# A fitted model's guesses for materials that may not exist (not simulated directly)

A (001)-oriented surface of barium nickel silicide (Ba2Ni5Si2) (space group C2/m) was studied in ML-RPBE, where its ΔE_N (RPBE) equals 0.14 eV.
A (10-10)-oriented surface of Sc3Ir2Ga3 intermetallic (space group P-62m) was studied in ML-RPBE, where its ΔE_S (RPBE) equals -2.34 eV.
The (112) surface of Pm6CdIn5 (space group Immm) was studied in an ML model of the study of adsorption in HSE06+D4 (starting from r²SCAN's structures), where its E_ads(S) from HSE06+D4 equals -3.11 eV.
Within ML-RPBE, a (010)-oriented surface of lutetium germanide (Lu5Ge3) (space group Ibam) is found to have a ΔE_O (RPBE) of -3.43 eV.
A (31-2)-oriented surface of MgZr2Ta6Ti3In6C6 (space group C2/m) was studied in ML-RPBE, where its ΔE_S (RPBE) equals -2.56 eV.
Within an ML model of the study of adsorption in HSE06+D4 (starting from r²SCAN's structures), a (001)-oriented surface of hafnium zirconium titanium oxide (Hf3Zr4TiO16) (space group I-4m2) is found to have an E_ads(H) from HSE06+D4 of 0.29 eV.
A (112)-oriented surface of Na3Sr2SbO6 (space group C2/m) was studied in an ML model of the study of adsorption in HSE06 (starting from r²SCAN's structures), where its HSE06 adsorption energy of H2O equals -0.97 eV.
Within ML-RPBE, a (110)-oriented surface of rubidium scandium selenide (RbSc3Se6) (space group P4_1) is found to have a ΔE_O (RPBE) of 0.47 eV.
Within ML-RPBE, a (100)-oriented surface of Sr10Al3Cr2Fe2Sn2Ge3 (space group Amm2) is found to have a ΔE_C (RPBE) of 2.58 eV.
A (0001)-oriented surface of lithium yttrium arsenide (Li3YAs2) (space group P-3m1) was studied in ML-r2SCAN meta-GGA, where its r²SCAN ΔE_ads(H) equals 0.86 eV.
A (110)-oriented surface of calcium tin oxide (Ca6SnO8) (space group Fm-3m) was studied in an ML model of the study of adsorption in HSE06 (starting from r²SCAN's structures), where its HSE06 adsorption energy of CO equals -1.04 eV.
Within an ML model of the study of adsorption in HSE06+D4 (starting from r²SCAN's structures), a (11-1)-oriented surface of bismuth rhodium antimonide (Bi2Rh2Sb) (space group C2/c) is found to have an E_ads(O) from HSE06+D4 of 1.23 eV.